{"compound": "amorphous B₂O₃-SiO₂-Al₂O₃ (molar ratio 34.3:57.1:8.6)", "method": "ML-r2SCAN", "remark": "a learned potential made the glass", "total dielectric constant (electronic + ionic)": 3.83}
{"compound": "amorphous Na68Bi32 oxide", "method": "ML-r2SCAN", "remark": "a learned potential made the glass", "total dielectric constant (electronic + ionic)": 12.9}
{"compound": "amorphous Nb₂O₅-Ta₂O₅-In₂O₃ (molar ratio 44:29:27)", "method": "ML-r2SCAN", "remark": "a learned potential made the glass", "total dielectric constant (electronic + ionic)": 19.3}
{"compound": "amorphous Si74Ba15N11 oxide", "method": "ML-r2SCAN", "remark": "a learned potential made the glass", "total dielectric constant (electronic + ionic)": 6.11}
{"compound": "amorphous ZrO₂-La₂O₃ (molar ratio 96.4:3.6)", "method": "ML-r2SCAN", "remark": "a learned potential made the glass", "total dielectric constant (electronic + ionic)": 24.4}
{"compound": "amorphous Al64Zr15Ti11Hf10 oxide", "method": "ML-r2SCAN", "remark": "a learned potential made the glass", "total dielectric constant (electronic + ionic)": 13.5}
{"compound": "amorphous Hf92Al8 oxynitride with 17% N", "method": "ML-r2SCAN", "remark": "a learned potential made the glass", "total dielectric constant (electronic + ionic)": 20.5}
{"compound": "amorphous TiO₂-La₂O₃ (molar ratio 88.3:11.7)", "method": "ML-r2SCAN", "remark": "a learned potential made the glass", "total dielectric constant (electronic + ionic)": 29.8}
{"compound": "amorphous La81Y11P8 oxide", "method": "ML-r2SCAN", "remark": "a learned potential made the glass", "total dielectric constant (electronic + ionic)": 24.2}
{"compound": "amorphous Al₀.₈₁Hf₀.₁₉O₀.₇N₀.₆", "method": "ML-r2SCAN", "remark": "a learned potential made the glass", "total dielectric constant (electronic + ionic)": 12.0}
{"compound": "amorphous Si59B31Al10 oxide", "method": "ML-r2SCAN", "remark": "a learned potential made the glass", "total dielectric constant (electronic + ionic)": 3.86}
{"compound": "amorphous Ta₂O₅-SrO-HfO₂ (molar ratio 42.9:28.6:28.6)", "method": "ML-r2SCAN", "remark": "a learned potential made the glass", "total dielectric constant (electronic + ionic)": 17.0}
{"compound": "amorphous Ga29W6Al65", "method": "ML-r2SCAN", "remark": "a learned potential made the glass", "total dielectric constant (electronic + ionic)": 16.7}
{"compound": "amorphous As14P8Se78", "method": "ML-r2SCAN", "remark": "a learned potential made the glass", "total dielectric constant (electronic + ionic)": 10.0}
{"compound": "amorphous Al46La28Hf18Si8 oxynitride with 7% N", "method": "ML-r2SCAN", "remark": "a learned potential made the glass", "total dielectric constant (electronic + ionic)": 14.9}
{"compound": "amorphous Al₂O₃-Y₂O₃ (44 mol% Y₂O₃, balance Al₂O₃)", "method": "ML-r2SCAN", "remark": "a learned potential made the glass", "total dielectric constant (electronic + ionic)": 13.0}
{"compound": "amorphous In86N7Ge5Hf2 oxide", "method": "ML-r2SCAN", "remark": "a learned potential made the glass", "total dielectric constant (electronic + ionic)": 15.9}
{"compound": "amorphous Se₄₂Si₂₃Sb₂₀As₁₅", "method": "ML-r2SCAN", "remark": "a learned potential made the glass", "total dielectric constant (electronic + ionic)": 11.7}
{"compound": "amorphous lanthanum oxynitride (N/(N+O) = 0.37)", "method": "ML-r2SCAN", "remark": "a learned potential made the glass", "total dielectric constant (electronic + ionic)": 28.0}
{"compound": "amorphous Al72Hf16Ta12 oxide", "method": "ML-r2SCAN", "remark": "a learned potential made the glass", "total dielectric constant (electronic + ionic)": 11.6}
{"compound": "amorphous K₂O-SnO₂-In₂O₃ (molar ratio 70.2:24.6:5.3)", "method": "ML-r2SCAN", "remark": "a learned potential made the glass", "total dielectric constant (electronic + ionic)": 10.5}
{"compound": "amorphous ZrO₂-Y₂O₃-Al₂O₃ (molar ratio 94.2:3.7:2.1)", "method": "ML-r2SCAN", "remark": "a learned potential made the glass", "total dielectric constant (electronic + ionic)": 23.2}
{"compound": "amorphous Si₀.₄₅C₀.₃₅H₀.₂ (mass density 1.916 g cm⁻³)", "method": "ML-r2SCAN", "remark": "a learned potential made the glass", "total dielectric constant (electronic + ionic)": 8.0}
{"compound": "amorphous Y₉₁H₉ (mass density 2.099 g cm⁻³)", "method": "ML-r2SCAN", "remark": "a learned potential made the glass", "total dielectric constant (electronic + ionic)": 15.5}
{"compound": "amorphous Ge₅₀Se₃₅S₁₅", "method": "ML-r2SCAN", "remark": "a learned potential made the glass", "total dielectric constant (electronic + ionic)": 19.6}
{"compound": "amorphous Zn74Hf19Ni7 oxide", "method": "ML-r2SCAN", "remark": "a learned potential made the glass", "total dielectric constant (electronic + ionic)": 14.7}
{"compound": "amorphous Hf66Pb19Ca15 oxide", "method": "ML-r2SCAN", "remark": "a learned potential made the glass", "total dielectric constant (electronic + ionic)": 19.5}
{"compound": "amorphous Al₀.₉₁Sr₀.₀₉O₀.₈₉N₀.₃₈", "method": "ML-r2SCAN", "remark": "a learned potential made the glass", "total dielectric constant (electronic + ionic)": 9.5}
{"compound": "amorphous Al₀.₇₅B₀.₂₅O₁.₂₇N₀.₁₆", "method": "ML-r2SCAN", "remark": "a learned potential made the glass", "total dielectric constant (electronic + ionic)": 7.6}
{"compound": "amorphous Nb56Zr44 oxide", "method": "ML-r2SCAN", "remark": "a learned potential made the glass", "total dielectric constant (electronic + ionic)": 23.3}
{"compound": "amorphous Si77La17Na6 oxide", "method": "ML-r2SCAN", "remark": "a learned potential made the glass", "total dielectric constant (electronic + ionic)": 6.91}
{"compound": "amorphous HfO₂-Al₂O₃-Sc₂O₃-MgO (molar ratio 64.2:12.3:11.1:12.3)", "method": "ML-r2SCAN", "remark": "a learned potential made the glass", "total dielectric constant (electronic + ionic)": 16.8}